Calculated results with some random noise added

InGaZnO4 (P2/m), missing Ga atom beside a Li_Zn substitution, an ordered alloy by approximate HSE06 (remark: Li_Zn–v_Ga(-3) can rearrange into a lower defect; Li_Zn–v_Ga can rearrange into a lower defect; v_Ga(-2) can rearrange into a lower defect; v_Ga can rearrange into a lower defect) → reaction energy gain for Li_Zn(-1) + v_Ga(-2) → Li_Zn–v_Ga(-3) -0.34 eV
polar orthorhombic HfO2, nearest-neighbor pair of a Zr atom occupying a Hf site and Mg in place of one Hf atom by approximate HSE06 (remark: the host may rearrange around Mg_Hf–Zr_Hf(+1)) → transition level below conduction band (+1/0) 5.52 eV
4H-SiC, complex of C substituting for Si and a Sc_Si substitution by approximate HSE06 → reaction energy gain for C_Si(0) + Sc_Si(0) → C_Si–Sc_Si(0) 0.61 eV
HfSiO4 (I41/amd), nearest-neighbor pair of the O vacancy and a Si_Hf substitution by approximate HSE06 → binding energy (positive if they attract) (Si_Hf(-1) + v_O(0) → Si_Hf–v_O(-1)) 0.53 eV
wurtzite GaN (P63mc), F on the N sublattice as a nearest neighbour of a single Zn atom replacing Ga by approximate HSE06 → binding energy with pair and constituents neutral 3.08 eV
diamond cubic Si (Fd-3m), complex of Al replacing a Si atom and an Al_Si substitution by approximate HSE06 → binding energy when E_F lies at the conduction band's bottom -0.74 eV
wurtzite ZnO, Al_Zn substitutional defect in the first coordination shell of a single Al atom replacing Zn by approximate HSE06 → neutral complex dissociation energy -0.98 eV
bixbyite In2O3 (Ia-3), nearest-neighbour configuration of the F interstitial and substitutional Zn on the In site by approximate HSE06 (remark: Zn_In–F_i can rearrange into a lower defect; F_i can rearrange into a lower defect) → binding energy evaluated at mid-gap -0.2 eV